Predictions of a model fitted to DFT for real and hypothetical materials (not simulated directly).

Formula	Space group	System	Method	Remark	Transition level above valence band (0/-1) [eV]
LiSi₂N₃	Cmc2₁	Zn at the Li position	ML-HSE06 hybrid DFT	further charges may be stable	5.20